Surrogate-model predictions

Pd7Se4 (010) grown on BaI2 (100) / estimated r2SCAN+rVV10 (remark: this method failed a lab check: work of separation) / work of separation 0.65 J/m²
TaAs2 (20-1) grown on BaTe2 (112) / estimated r2SCAN+rVV10 (remark: this method failed a lab check: work of separation) / work of separation 1.01 J/m²
CuAlSe2 (101) grown on ThO2 (111) / estimated r2SCAN+rVV10 / work of separation 0.67 J/m²
PbTe (100) grown on YF3 (010) / estimated r2SCAN+rVV10 / work of separation 0.24 J/m²
SnTe (100) grown on KBr (100) / estimated r2SCAN+rVV10 / work of separation 0.34 J/m²
HfC (100) grown on Sr4As2O (001) / estimated r2SCAN+rVV10 (remark: this method failed a lab check: work of separation) / work of separation 0.72 J/m²
Rh (110) grown on Hf5Si3 (10-10) / estimated r2SCAN+rVV10 / work of separation 5.99 J/m²
YNi2 (110) grown on ScB12 (110) / estimated r2SCAN+rVV10 / work of separation 4.73 J/m²
Pt2Si3 (0001) grown on TiSi2 (021) (Cmcm) / estimated r2SCAN+rVV10 / work of separation 2.59 J/m²
Ga (100) grown on InS (010) / estimated r2SCAN+rVV10 (remark: this method failed a lab check: work of separation) / work of separation 0.92 J/m²
I4/mmm La2O2Te(103) on Fm-3m Mg2Si(110) / estimated r2SCAN+rVV10 / work of separation 1.12 J/m²
Co (0001) bonded to Sc-terminated ScB2 (0001) (aluminium diboride structure) / estimated r2SCAN+rVV10 (remark: this method has passed no lab check, and failed one on pairs that react) / work of separation 4.04 J/m²
AlN (11-20) grown on CsS (101) / estimated r2SCAN+rVV10 / work of separation 0.64 J/m²
YNi2 (111) grown on IrF3 (0001) / estimated r2SCAN+rVV10 (remark: this method failed a lab check: work of separation) / work of separation 5.85 J/m²
Nb2GaC (10-10) grown on YbSi2 (11-21) / estimated r2SCAN+rVV10 / work of separation 1.9 J/m²
I4/mcm Zr2Ni(101) on I4/mcm CoSn2(101) / estimated r2SCAN+rVV10 / work of separation 3.37 J/m²
Ti(0001) on ReB2(10−10) (rhenium diboride structure) / estimated r2SCAN+rVV10 (remark: this method has passed no lab check, and failed one on pairs that react) / work of separation 5.96 J/m²
RuAl (100) grown on TiSb2 (110) / estimated r2SCAN+rVV10 / work of separation 4.12 J/m²
Bi2Ir2O7 (110) grown on Y2Ti2O7 (110) / estimated r2SCAN+rVV10 (remark: this method failed a lab check: work of separation) / work of separation 2.29 J/m²
P43212 SiO2(001) on P-421m BaSe3(001) / estimated r2SCAN+rVV10 / work of separation 1.92 J/m²
CaMg2Bi2 (10-11) grown on K2S (111) / estimated r2SCAN+rVV10 / work of separation 0.45 J/m²
P6/mmm TaB2(0001) on P63/mmc Ru(0001) / estimated r2SCAN+rVV10 / work of separation 6.04 J/m²
PtSi (101) grown on Cr3C (010) / estimated r2SCAN+rVV10 / work of separation 4.83 J/m²
Na (110) bonded to Ta3N5 (110) (pseudobrookite structure) / estimated r2SCAN+rVV10 (remark: this method failed its lab check) / work of separation 1.04 J/m²